Output of a DFT surrogate for real and hypothetical materials (not first-principles results):

crystal; symmetry; case; method; remark; result
BaZnSnSe4; Pnnm; -; ML-r2SCAN; -; average linear thermal expansion coefficient at 300 K 14.6 ppm/°C
PtZnIn; P-62m; neutral Zn vacancy, Zn-rich; ML-r2SCAN; -; E_form 0.91 eV
Hf5Si3/ZnS(001) Schottky junction; -; -; ML-r²SCAN with HSE06 band edges; this method failed a lab check; n-type Schottky barrier height 0.98 eV
KTa0.5Sb0.5O3/BaGeO3 on Ba0.5Pb0.5Hf0.25Sn0.75O3(001); -; -; an ML model of a dielectric-dependent hybrid with spin–orbit coupling; this method failed a lab check; conduction band offset ΔEc (positive if lower in KTa0.5Sb0.5O3) -2.58 eV